Ba0.5Sr0.5Zr0.75Hf0.25O3/Sr0.5Ca0.5Zr0.75Ti0.25O3 on Ba0.5Sr0.5Zr0.75Hf0.25O3(001)
functional: an ML model of a dielectric-dependent hybrid with spin–orbit coupling
remark: this method failed a lab check
valence band discontinuity ΔEv (positive if higher in Ba0.5Sr0.5Zr0.75Hf0.25O3): -0.18 eV

SrxPb1−xTiO3 (x = 0.5)/KNbxSb1−xO3 (x = 0.75) heterojunction, (001) orientation, at the in-plane lattice constant of K0.5Ag0.5TaO3
functional: an ML model of a dielectric-dependent hybrid with spin–orbit coupling
remark: this method failed a lab check
valence band discontinuity ΔEv (positive if higher in Sr0.5Pb0.5TiO3): 1.18 eV

CaSnO3/SrSnO3 heterojunction, (001) orientation, at the in-plane lattice constant of SrTiO3
functional: an ML model of a dielectric-dependent hybrid with spin–orbit coupling
remark: this method failed a lab check
valence band discontinuity ΔEv (positive if higher in CaSnO3): -0.04 eV

SrHfO3/YLuO3 on LaSc0.5In0.5O3(001)
functional: an ML model of a dielectric-dependent hybrid with spin–orbit coupling
remark: this method failed a lab check
valence band discontinuity ΔEv (positive if higher in SrHfO3): -0.94 eV